Crystal  Functional  Remark  Formation energy per atom [eV per atom]
amorphous SiO2–Y2O3–Al2O3 (65.8 mol% SiO2, 18.1 mol% Y2O3, 16.1 mol% Al2O3)  ML-r2SCAN+rVV10  a learned potential made the glass  -3.27
amorphous Al2O3–SiO2–HfO2 (38.9 mol% Al2O3, 54.2 mol% SiO2, 6.9 mol% HfO2)  ML-r2SCAN+rVV10  a learned potential made the glass  -3.11
Au33Ni31B18P18 glass (at.%)  ML-r2SCAN meta-GGA  a learned potential made the glass  -0.06
amorphous Zr0.73La0.27O1.6N0.18  ML-r2SCAN+rVV10  a learned potential made the glass  -3.48